Neural-network predictions for materials that may not exist (not first-principles results).

YAgSe₂ (yttrium silver selenide) (P-42₁m, No. 113) | ML-r2SCAN (remark: without LO-TO splitting) | highest phonon wavenumber at q = 0 (without LO–TO splitting) 201 cm-1
HfTaNiP (P21/m) | ML-r2SCAN (remark: without LO-TO splitting) | highest phonon wavenumber at q = 0 (without LO–TO splitting) 373 cm-1
Mg₂Sc₃AlS₈ (magnesium scandium aluminum sulfide) (R-3m, No. 166) | ML-r2SCAN (remark: without LO-TO splitting) | highest phonon wavenumber at q = 0 (without LO–TO splitting) 395 cm-1
Rh-Nb-Sn compound Rh₂NbSn (Fm-3m, No. 225) | ML-r2SCAN (remark: without LO-TO splitting) | highest phonon wavenumber at q = 0 (without LO–TO splitting) 185 cm-1
Rb₄P₂S₆·6H₂O (P2₁/c, No. 14) | ML-r2SCAN (remark: without LO-TO splitting) | highest phonon wavenumber at q = 0 (without LO–TO splitting) 3526 cm-1
MnGeF₆ (P-1, No. 2) | ML-r²SCAN+U (remark: without LO-TO splitting) | highest phonon wavenumber at q = 0 (without LO–TO splitting) 644 cm-1
Mn₂Nd₄Ca₇Se₆O₉ (P1, No. 1) | ML-r2SCAN (remark: without LO-TO splitting) | highest phonon wavenumber at q = 0 (without LO–TO splitting) 522 cm-1
Sr₃Ge₂O₇ (I4/mmm, No. 139) | ML-r²SCANh (remark: without LO-TO splitting) | highest phonon wavenumber at q = 0 (without LO–TO splitting) 709 cm-1
Hf₂TeOs₄Pt (Fd-3m, No. 227) | ML-r2SCAN (remark: without LO-TO splitting) | highest phonon wavenumber at q = 0 (without LO–TO splitting) 209 cm-1
TaTiLaSrO₄N₂ (Pc, No. 7) | ML-HSE06 (remark: without LO-TO splitting) | highest phonon wavenumber at q = 0 (without LO–TO splitting) 939 cm-1
ordered Mg₀.₅Cd₀.₅SiAs₂ (I-4, No. 82) | ML-r2SCAN (remark: without LO-TO splitting) | highest phonon wavenumber at q = 0 (without LO–TO splitting) 394 cm-1
ordered K₀.₅Li₀.₅F (C2/c, No. 15) | ML-r²SCAN0 (remark: without LO-TO splitting) | highest phonon wavenumber at q = 0 (without LO–TO splitting) 611 cm-1
Sn (Fd-3m, No. 227) | ML-r2SCAN (remark: without LO-TO splitting) | highest phonon wavenumber at q = 0 (without LO–TO splitting) 185 cm-1
RbNiP (rubidium nickel phosphide) (P4/nmm, No. 129) | ML-r²SCAN+rVV10 (remark: without LO-TO splitting) | highest phonon wavenumber at q = 0 (without LO–TO splitting) 387 cm-1
Be(C₅H₃O₂N₂)(N₃) (P2₁/c, No. 14) | ML-r²SCAN+D4 (remark: without LO-TO splitting) | highest phonon wavenumber at q = 0 (without LO–TO splitting) 3331 cm-1
ordered Cd₀.₅Zn₀.₅Se (R3m, No. 160) | ML-r²SCAN+rVV10 (remark: without LO-TO splitting) | highest phonon wavenumber at q = 0 (without LO–TO splitting) 216 cm-1
Al2Te5 (Cc) | ML-r²SCAN+rVV10 (remark: without LO-TO splitting) | highest phonon wavenumber at q = 0 (without LO–TO splitting) 360 cm-1
ordered Ba₀.₅Sr₀.₅ZrSe₀.₅Te₂.₅ (P2₁/m, No. 11) | ML-r²SCANh (remark: without LO-TO splitting) | highest phonon wavenumber at q = 0 (without LO–TO splitting) 230 cm-1
Zr₅Hf₃N (zirconium hafnium nitride) (Ima2, No. 46) | ML-r2SCAN (remark: without LO-TO splitting) | highest phonon wavenumber at q = 0 (without LO–TO splitting) 494 cm-1
P3TeS2 (P-3m1) | ML-r²SCAN+rVV10 (remark: without LO-TO splitting) | highest phonon wavenumber at q = 0 (without LO–TO splitting) 513 cm-1
Mn8O13F3 (Pmc21) | ML-r²SCAN+U (remark: without LO-TO splitting) | highest phonon wavenumber at q = 0 (without LO–TO splitting) 744 cm-1
EuH2S2NO8F2 (P3) | ML-r²SCAN+rVV10 (remark: without LO-TO splitting) | highest phonon wavenumber at q = 0 (without LO–TO splitting) 3263 cm-1
TlLaS₂ (thallium lanthanum sulfide) (R-3m, No. 166) | ML-r²SCAN+rVV10 (remark: without LO-TO splitting) | highest phonon wavenumber at q = 0 (without LO–TO splitting) 250 cm-1
Mn₂ZrS₆ (manganese zirconium sulfide) (C2/m, No. 12) | ML-r²SCAN+rVV10 (remark: without LO-TO splitting) | highest phonon wavenumber at q = 0 (without LO–TO splitting) 371 cm-1
ZnWO4 (C2/m) | ML-r²SCAN+U (remark: without LO-TO splitting) | highest phonon wavenumber at q = 0 (without LO–TO splitting) 997 cm-1
HgZn2S3 (Cc) | ML-r²SCAN+rVV10 (remark: without LO-TO splitting) | highest phonon wavenumber at q = 0 (without LO–TO splitting) 329 cm-1
CsNa2ScSi6O15 (Imma) | ML-r2SCAN (remark: without LO-TO splitting) | highest phonon wavenumber at q = 0 (without LO–TO splitting) 1193 cm-1
Sr3Mn3Co2Sb4O18 (P21/c) | ML-r²SCAN+U (remark: without LO-TO splitting) | highest phonon wavenumber at q = 0 (without LO–TO splitting) 724 cm-1
Ba3CaSn3Ge3O14 (P-3m1) | ML-r²SCANh (remark: without LO-TO splitting) | highest phonon wavenumber at q = 0 (without LO–TO splitting) 871 cm-1
Ba₂TiO₄ (barium titanium oxide) (I4/mmm, No. 139) | ML-r2SCAN (remark: without LO-TO splitting) | highest phonon wavenumber at q = 0 (without LO–TO splitting) 500 cm-1
Ac₄Be₃O₉ (actinium beryllium oxide) (R3, No. 146) | ML-r2SCAN (remark: without LO-TO splitting) | highest phonon wavenumber at q = 0 (without LO–TO splitting) 885 cm-1
SrMnTe₂O₆ (C2/c, No. 15) | ML-r2SCAN (remark: without LO-TO splitting) | highest phonon wavenumber at q = 0 (without LO–TO splitting) 766 cm-1